Learned estimates of DFT results

formula, symmetry, method, incompressibility [GPa]
Ac2 O5 W1, "Pnma, no. 62", ML-r²SCAN, 130